Surrogate-model predictions

bixbyite Y2O3, one In atom in place of a host Y atom immediately neighbouring the Na_i defect by ML-estimated HSE06 (remark: shallow levels aren't counted) → transition level for +1/-1 relative to the VBM 4.89 eV
rhombohedral LaAlO3, Mo_La substitution next to an extra, interstitial aluminum atom by surrogate HSE06 → binding energy evaluated at mid-gap 0.63 eV
bixbyite In2O3 (Ia-3), Ag on In's site next to a vacancy of In by ML-estimated HSE06 (remark: shallow levels aren't counted) → (+1/0) level measured from the valence band maximum 0.92 eV
wurtzite GaN, one S atom in place of a host N atom directly beside substitutional Cl on the N site by estimated HSE06 → binding energy (positive if they attract) (Fermi level at the valence band's top) -0.86 eV